Machine-learning estimates for possibly hypothetical materials (not simulated directly).

At the ML-HSE06 + SOC level, the junction between Si0.59375Ge0.28125Sn0.125 and Sn0.125Si0.875 on Si(001) (remark: this method failed a lab check) shows a hole barrier from the first layer into the second of 0.23 eV.
At the ML-r2SCAN+rVV10 on a learned potential's paths level, Sr migration by the vacancy mechanism in SrSiAs2 [Pbam] (charge: 2, path: the easiest) shows a migration barrier of 0.75 eV.
At the ML-r2SCAN+rVV10 level, monolayer HfSe2 supported on Y(0001) shows a unrelaxed work of separation of 2.13 J/m².
According to an ML model of a learned potential, amorphous Si39Mg34La27 oxynitride with 26% N has a density of 4.11 g/cm³.
At the ML-r2SCAN meta-GGA level, non-crystalline Fe–Sn–Si–B (34 at.% Fe, 11 at.% Sn, 11 at.% Si and 44 at.% B) (remark: a learned potential made the glass; the modulus is about 15% above a fully relaxed glass's) shows a Young's modulus of 144 GPa.
At the ML-r2SCAN with hybrid band edges level, the 4H-SiC–Sc0.9La0.1O0.91N0.39 interface (remark: a learned potential made the glass; this method failed a lab check) shows an electron barrier of 0.03 eV.
According to ML-r2SCAN with HSE06 band edges, V_Be in BeGeO5Ti [Pnma, #62] (remark: further charges may be stable) has a transition level above valence band (+1/0) of 1.48 eV.
According to ML-HSE06 + SOC, the junction between Al0.5In0.5As and In0.75Al0.25As0.75Sb0.25 on GaAs(001) (remark: this method failed a lab check) has a hole barrier from the first layer into the second of -0.64 eV.
At the ML-r2SCAN+rVV10 level, monolayer PtS2 on Cu(110) shows a unrelaxed work of separation of 1.43 J/m².
At the ML-r2SCAN+rVV10 level, non-crystalline GeZnWGaOx (Ge:Zn:W:Ga = 31:29:20:20) (remark: a learned potential made the glass) shows a Young's modulus of 61 GPa.
According to ML-r2SCAN meta-GGA, ZrTaIn2 [Amm2] has a plasma frequency of 3.43 eV.
At the ML-HSE06 hybrid DFT level, B3H2Mn5O15 [P2, #3] shows an electronic permittivity of 4.97.
According to ML-r2SCAN meta-GGA, GaHf6N3 [P2_1/m, #11] has a bulk modulus of 172 GPa.
At the ML-r2SCAN+rVV10 level, Ta(110) on Ti-ended Ti3SiC2(0001) (312 MAX structure) (remark: this method failed a lab check) shows a work of separation of 4.80 J/m².
At the ML-HSE06 hybrid DFT level, OSSr2 [P-3, #147] shows an estimated band gap of 3.83 eV.
At the ML-HSE06 + SOC level, the junction between Al0.3125In0.6875As and AlSb on GaSb(001) (remark: this method failed a lab check) shows a hole barrier from the first layer into the second of -0.27 eV.
At the ML-HSE06 + SOC level, the junction between GaAs and Si0.21875Ge0.6875Sn0.09375 on GaAs(001) (remark: this method failed a lab check) shows a hole barrier from the first layer into the second of -0.57 eV.
At the ML-r2SCAN with HSE06 band edges level, Si(111) covered by Ni2B (remark: this method failed a lab check) shows an electron barrier of 0.57 eV.
According to ML-r2SCAN+rVV10, the Na2Pt(OH)6 bilayer (remark: this method failed a lab check) has a work of separation of 0.620 J/m².
At the ML-HSE06 hybrid DFT level, Si_Ga in inverse spinel magnesium gallate [P4_122, #91] (remark: further charges may be stable) shows a transition level above valence band (+1/0) of 4.78 eV.
At the ML-HSE06 hybrid DFT level, Cs3F9HgSrZn [P1, #1] shows an estimated band gap of 4.94 eV.
At the ML-r2SCAN meta-GGA level, germanium nitride [Fd-3m, #227] (at T = 300 K) shows an isotopically pure lattice thermal conductivity of 56 W/(m K).
According to ML-r2SCAN meta-GGA, barium hexafluoroantimonate [P-1, #2] has a static dielectric constant of 5.84.
At the ML-DFT (PBEsol) level, B2 potassium bromide shows a bulk modulus of 18.8 GPa.
At the ML model of the study of adsorption in HSE06 (starting from r2SCAN's structures) level, the (111) surface plane of Cu4Sb2Sr [P4_2/mnm, #136] shows an adsorption energy of H by HSE06 of -0.37 eV.
According to ML-r2SCAN meta-GGA, GeMnTi4 [P1, #1] has a bulk modulus of 111 GPa.
According to ML-r2SCAN meta-GGA, ZrAl3 [P3m1] has an estimated band gap of 0.00 eV.
According to ML-r2SCAN meta-GGA, Ag2Mg2MoO6 [C2/m, #12] has a static dielectric constant of 11.9.
According to ML-r2SCAN+rVV10, As3Ba3NbO [Pnma, #62] (at T = 300 K) has an isotopically pure lattice thermal conductivity of 2.13 W/(m K).
At the ML-r2SCAN meta-GGA level, the (001) surface plane of Pd8Pt [I4/mmm, #139] shows a surface energy of 1.83 J/m².
According to ML-r2SCAN+U, Ge2PdS6Sn [P-1, #2] (at T = 300 K) has an isotopically pure lattice thermal conductivity of 3.7 W/(m K).
At the ML-r2SCAN+rVV10 level, non-crystalline Ta-Ba-O-N (cation ratio Ta:Ba = 55:45, N/(N+O) = 0.5) (remark: a learned potential made the glass) shows a formation energy of -2.21 eV/atom.